# Neural-network predictions for real and hypothetical materials (not first-principles results)

When Nb2AlC on H-terminated diamond(111) is calculated with ML-r2SCAN with HSE06 band edges (remark: this method failed a lab check), the electron barrier is 4.80 eV.
We ran ML-r2SCAN with HSE06 band edges on the ZrNi/InP(001) metal-semiconductor junction (remark: this method failed a lab check) and found that its electron barrier is 0.25 eV.
When the ScB12/O-terminated diamond(001) metal-semiconductor junction is calculated with ML-r2SCAN with HSE06 band edges (remark: this method failed a lab check), the electron barrier is 3.31 eV.
When LaNi3 on AlN(000-1) is calculated with ML-r2SCAN with HSE06 band edges (remark: this method failed a lab check), the electron barrier is 2.86 eV.
We ran ML-r2SCAN with HSE06 band edges on Sc5Si3 on O-terminated diamond(001) (remark: this method failed a lab check) and found that its electron barrier is 3.24 eV.
We ran ML-r2SCAN with HSE06 band edges on the NiSb2/3C-SiC(001) metal-semiconductor junction (remark: this method failed a lab check) and found that its electron barrier is 0.63 eV.
When the YGa2/CdTe(001) metal-semiconductor junction is calculated with ML-r2SCAN with HSE06 band edges (remark: this method failed a lab check), the electron barrier is 0.25 eV.
When the ErGa3/InAs(110) metal-semiconductor junction is calculated with ML-r2SCAN with HSE06 band edges (remark: this method failed a lab check; 4f levels left out), the electron barrier is -0.54 eV.
When the NiSi2/ZnO(000-1) metal-semiconductor junction is calculated with ML-r2SCAN with HSE06 band edges (remark: this method failed a lab check), the electron barrier is -0.07 eV.
We ran ML-r2SCAN with HSE06 band edges on the WGe2/BAs(110) metal-semiconductor junction (remark: this method failed a lab check) and found that its electron barrier is 1.47 eV.
When the PdSb/O-terminated diamond(111) metal-semiconductor junction is calculated with ML-r2SCAN with HSE06 band edges (remark: this method failed a lab check), the electron barrier is 4.04 eV.
When RhTe on Si(001), with segregated Ir is calculated with ML-r2SCAN with HSE06 band edges (remark: this method failed a lab check), the electron barrier is 0.63 eV.